# A fitted model's guesses for known or invented materials

PbUO5 in C2/c by ML-r2SCAN meta-GGA → energy separation between the two lowest conduction bands 0.17 eV
Ca10Sn9As4Ru3Rh2 in P4mm by ML-r2SCAN meta-GGA → product of electrical resistivity ρ and carrier mean free path λ 28.4 ×10⁻¹⁶ Ω m²